Estimates, from a fitted model

For each compound: ML-estimated bandgap [eV]; ML-estimated average volume per atom [Å³ per atom]
KIn0.17W1.83O6, 3.32, 14.66
AlGeSe3, 2.16, 23.7
V3Na9Cs4GeS16, 1.99, 27.3
Cu0.68Ag0.3InS0.1Te1.9 [I-42d], 0.90, 30.2
Fe0.6Pd0.4I2 [P-3m1], 2.54, 33.1
Bi0.8Y1.2TeO6, 3.21, 13.69
K2Na5Ga7O14, 4.51, 13.68
Rb2LiLuCl6, 7.58, 27.2
K0.15Na0.85NbO3, 3.43, 12.38
ZnEuGeSe4, 2.15, 26.3
Pr5C2F9, 1.97, 15.74
Ag3Zn2SbS0.1O5.9, 2.32, 13.59
BaLa2CuO5 [Immm], 2.14, 15.15
InSnTe3, 0.75, 32.9
Sn0.9372Ge0.0598Se, 0.84, 26.7
Mo1.02Nb0.001Se1.979 [P63/mmc], 1.41, 20.1
Li1.52Sc0.48PtH6, 2.72, 8.66
CuScNb0.15Ti0.85S4, 0.63, 18.75
MnLaTeO, 1.48, 22.0
BaSe0.06S0.94, 3.64, 32.6
Bi2FeS4, 0.65, 23.1
In1.95V0.05O3 [Ia-3], 3.12, 12.88
Rb2Br6O, 2.04, 32.3
CsZr0.6W1.4O6, 3.49, 16.02
RbPCdSe4, 2.51, 30.0
Al4ErY3S12, 2.98, 21.2
FeKGeO4, 2.97, 15.64
ZnCsPS4 [Pna21], 3.64, 27.2
CaCl0.04I1.96, 5.95, 40.6
MgAs6Zn4Ge2, 1.03, 21.8
GaSb0.2As0.8, 0.96, 23.8
Ga0.9In0.1As0.113Sb0.887 [F-43m], 0.60, 28.3